Surrogate-model predictions

ScNi2(111) (Fd-3m)/CsICl2(01-12) (R-3m) was studied in estimated r2SCAN+rVV10 (remark: this method failed a lab check: work of separation), where its work of separation equals 2.7 J/m².
CaCd2As2(10-11) (P-3m1)/Ba2CaWO6(110) (I4/m) was studied in estimated r2SCAN+rVV10, where its work of separation equals 0.87 J/m².